Machine-learning estimates, not calculations

{"formula": "film of RhSi(100) on ZrGe2(010)", "xc": "surrogate r2SCAN+rVV10", "work of separation W_sep [J m-2]": 2.6}